Surrogate-model predictions

Q: What does estimated HSE06 give for the Nb-on-Zr substitution adjacent to In substituting for Zr in monoclinic ZrO2 (P21/c)?
A: The binding energy (positive if they attract) (between neutral defects) is 3.5 eV.